Output of a DFT surrogate for real and hypothetical materials (not first-principles results):

| Crystal | Functional | Remark | Separation work [J/m²] |
|---|---|---|---|
| BaF<sub>2</sub>(110) [Fm-3m] grown on GeSe(001) [Pnma] | ML-r²SCAN+rVV10 | this method failed a lab check | 0.26 |
| Cs<sub>2</sub>TeBr<sub>6</sub>(111) [Fm-3m] grown on SrN<sub>2</sub>O<sub>6</sub>(111) [Pa-3] | ML-r²SCAN+rVV10 | this method failed a lab check | 0.21 |